A fitted model's guesses for known or invented materials

Compound & Symmetry & System & Method & Remark & Result \\
\hline
Cr3Sn(AsO3)4 & R32 & - & ML-DFT-r2SCAN & - & hole effective mass 6.3 m₀ \\
hexagonal Mg3GeWO8 & P63/mmc & - & ML-DFT-HSE06 & - & estimated VBM–CBM gap 4.24 eV \\
monoclinic KMgPO4·H2O & Pc & - & ML-DFT-r2SCAN & - & shear modulus 28.5 GPa \\
triclinic Ra(AsF6)2 & P1 & (10-2) face & ML-r²SCAN+rVV10 & - & ionization energy 10.23 eV \\
Nb5P6 & P3112 & - & ML-DFT-r2SCAN & - & estimated VBM–CBM gap 0.00 eV \\
triclinic CaHg7Zn8S16 & P1 & (100) face & ML-RPBE & - & adsorption energy of atomic oxygen at the GGA-RPBE level 2.02 eV \\
orthorhombic SmNiH3 & Pnma & - & ML-r²SCAN+U & 4f levels left out & estimated VBM–CBM gap 0.28 eV \\
orthorhombic ordered InAs0.75P0.25 & Pmm2 & Sn substituting for In (SnIn) & ML-r²SCAN+rVV10 with HSE06 band edges & further charges may be stable & (0/-) level relative to the valence band maximum 1.09 eV \\
amorphous La0.7Al0.3O1.5 on InP & - & - & ML-r²SCAN with hybrid band edges & a learned potential made the glass; this method failed a lab check & ΔE_c (La0.7Al0.3O1.5 relative to InP) 2.71 eV \\
hexagonal BaBe2(BO3)F3 & P6322 & - & ML-r²SCAN+rVV10 & - & B_0 87 GPa \\
rhombohedral Sc4Au3Al & R-3m & - & ML-DFT-PBEsol & - & ρ(300 K) 45.4 μΩ·cm \\
interface between Sc and Ge(100) & - & - & ML-DFT-r2SCAN & - & energy per unit interface area -3.28 J/m2 \\